Estimates, from a fitted model

# ML-estimated band gap energy [eV]; ML-estimated thermal conductivity k [W m⁻¹ K⁻¹]; ML-estimated Debye temperature [K]; ML-estimated hardness H [GPa]
SmBN2 | 3.18, 4.9, 450, 12
I6Rb2Se | 1.27, 0.46, 109, 0.64
NaTbSe2 | 2.96, 2.5, 245, 1.7
Er2S4Zn | 2.84, 2.9, 276, 3.6
Na0.39K0.61AsSe2 | 1.89, 0.9, 170, 0.72
RuSi0.59Sn0.41 | 0.21, 19, 400, 10
Tl10Hg2Ga4Se13 | 1.45, 0.31, 130, 1.0
Ce0.96Pr0.04In3S6 | 1.07, 1.0, 266, 2.5
Mg2Si0.65Ge0.35O4 | 7.15, 5.5, 718, 10
Rb0.75Cs0.25AuSe | 2.22, 0.63, 102, 0.77
Zn0.64Mn2.36O4 | 1.95, 3.7, 492, 9
FeCl2.98I0.02 | 2.17, 1.9, 208, 1.4
Cd0.44Hg0.56Te | 0.37, 1.1, 143, 0.48
Rb3Bi0.35Sb1.65Br9 | 2.37, 0.32, 134, 0.55
Rb6Mn4Sb4Te13 | 0.92, 0.66, 143, 0.80
TbMnAs0.4P0.6O | 0.84, 3.6, 300, 5.3